Properties predicted by machine learning for known or invented materials (not simulated directly).

According to ML-r²SCAN, an AlInO3(010) slab [Pna2_1] (from the bulk band edges) has an ionization energy of 7.81 eV.